{"compound": "Sc9Y3O2", "space_group": "P-3m1", "system": "Y and Sc on each other's sites, charge: 0", "method": "ML-r²SCAN", "swap energy ΔE_swap for two nearby atoms [eV]": 0.16}
{"compound": "Pt3Si(10-1) [C2/m] on SrCaSi(100) [Pnma]", "method": "ML-r2SCAN+rVV10", "remark": "this method failed a lab check", "interface separation energy [J/m^2]": 2.35}
{"compound": "TlBa2MnN4", "space_group": "P21/m", "method": "ML-r²SCAN", "hole effective mass [m₀]": 1.82}
{"compound": "AgCd2InS4", "space_group": "Cm", "method": "ML-HSE", "formation enthalpy [eV atom⁻¹]": -0.64}